Learned estimates of DFT results:

We ran ML-r²SCAN on LaPt₂GaAl intermetallic (P4/nmm, no. 129) and found that its formation energy per atom including spin-orbit coupling is -1.13 eV/atom.